# Values estimated by a neural network for materials that may not exist

We ran ML-r2SCAN+rVV10 on ZnInGaS4 in I-4, tetragonal and found that its enthalpy of formation is -0.85 eV per atom. When Sr2Li2GdI9 in P2_1/m, monoclinic is calculated with ML-DD-r2SCANH with spin-orbit coupling, the predicted energy gap is 4.28 eV.